# Neural-network predictions for real and hypothetical materials (not first-principles results)

When a-As–Te (33 at.% As and 67 at.% Te) is calculated with an ML model of a learned potential, the density is 5.5 g/cm³.
We ran an ML model of a learned potential on amorphous Si59Ta41 oxynitride with 39% N and found that its density is 4.9 g/cm³.
We ran an ML model of a learned potential on a-Te-La-Ba-O-N (cation ratio Te:La:Ba = 53:29:18, N/(N+O) = 0.27) and found that its density is 5.1 g/cm³.
When a-As–Sb–Te (36 at.% As, 14 at.% Sb and 50 at.% Te) is calculated with an ML model of a learned potential, the density is 5.6 g/cm³.
When a-Ge–Sb–S (21 at.% Ge, 17 at.% Sb and 62 at.% S) is calculated with an ML model of a learned potential, the density is 3.2 g/cm³.
When a-SiYAlO<sub>x</sub> (Si:Y:Al = 71:17:12) is calculated with an ML model of a learned potential, the density is 2.7 g/cm³.
When amorphous Al73Y20Ta7 oxynitride with 21% N is calculated with an ML model of a learned potential, the density is 4.0 g/cm³.
We ran an ML model of a learned potential on a-SiLaO<sub>x</sub> (Si:La = 52:48) and found that its density is 4.5 g/cm³.
When a-SiAlMgO<sub>x</sub> (Si:Al:Mg = 49:30:21) is calculated with an ML model of a learned potential, the density is 2.5 g/cm³.
We ran an ML model of a learned potential on amorphous Sb64Y27Ti9 oxide and found that its density is 4.7 g/cm³.
We ran an ML model of a learned potential on a-Ge–Si–As–Se (28 at.% Ge, 11 at.% Si, 11 at.% As and 50 at.% Se) and found that its density is 4.2 g/cm³.
When a-Si-La-O-N (cation ratio Si:La = 55:45, N/(N+O) = 0.09) is calculated with an ML model of a learned potential, the density is 4.4 g/cm³.
We ran an ML model of a learned potential on a-Ga–Ge–Si–As–Te (21 at.% Ga, 7 at.% Ge, 18 at.% Si, 34 at.% As and 20 at.% Te) and found that its density is 4.7 g/cm³.
We ran an ML model of a learned potential on amorphous Ge25Se63Ga12 and found that its density is 4.2 g/cm³.
We ran an ML model of a learned potential on a-Ge–As–S (6 at.% Ge, 12 at.% As and 82 at.% S) and found that its density is 2.3 g/cm³.
We ran an ML model of a learned potential on amorphous Si68La22Al10 oxide and found that its density is 3.2 g/cm³.
We ran an ML model of a learned potential on amorphous Al55Sb45 oxide and found that its density is 3.9 g/cm³.
When amorphous Sb84La16 oxide is calculated with an ML model of a learned potential, the density is 4.7 g/cm³.
When a-AlSiLaO<sub>x</sub> (Al:Si:La = 57:37:6) is calculated with an ML model of a learned potential, the density is 2.9 g/cm³.
We ran an ML model of a learned potential on amorphous Si71Ta29 oxynitride with 36% N and found that its density is 4.3 g/cm³.
We ran an ML model of a learned potential on a-SiMgYScO<sub>x</sub> (Si:Mg:Y:Sc = 36:35:20:9) and found that its density is 3.4 g/cm³.
When a-Si-Mg-Ti-O-N (cation ratio Si:Mg:Ti = 63:24:13, N/(N+O) = 0.38) is calculated with an ML model of a learned potential, the density is 2.8 g/cm³.
We ran an ML model of a learned potential on a-AlSiLaO<sub>x</sub> (Al:Si:La = 52:25:23) and found that its density is 3.7 g/cm³.
When amorphous La62Si32Y6 oxide is calculated with an ML model of a learned potential, the density is 5.2 g/cm³.
When a-Ga–Sb–Se–S (11 at.% Ga, 42 at.% Sb, 22 at.% Se and 25 at.% S) is calculated with an ML model of a learned potential, the density is 4.9 g/cm³.
When a-Bi–Ga–Te–S (50 at.% Bi, 7 at.% Ga, 33 at.% Te and 10 at.% S) is calculated with an ML model of a learned potential, the density is 5.8 g/cm³.
We ran an ML model of a learned potential on a-SiTaO<sub>x</sub> (Si:Ta = 85:15) and found that its density is 2.9 g/cm³.
When amorphous Al69La31 oxide is calculated with an ML model of a learned potential, the density is 4.2 g/cm³.
When a-Ge–As–Se (36 at.% Ge, 35 at.% As and 29 at.% Se) is calculated with an ML model of a learned potential, the density is 4.7 g/cm³.
When amorphous Si81Sc19 oxynitride with 27% N is calculated with an ML model of a learned potential, the density is 2.7 g/cm³.
When amorphous As34Ge19Te25S22 is calculated with an ML model of a learned potential, the density is 4.4 g/cm³.
We ran an ML model of a learned potential on a-As–Se–S (35 at.% As, 8 at.% Se and 57 at.% S) and found that its density is 3.0 g/cm³.